amorphous Ta73Al19Pb8 oxide by ML-r2SCAN+rVV10 (remark: a learned potential made the glass) -> average bond distance 1.983 Å
Ca4As2O (P21/m) by ML-r2SCAN+rVV10 -> electron effective mass along the c axis 0.32 m_e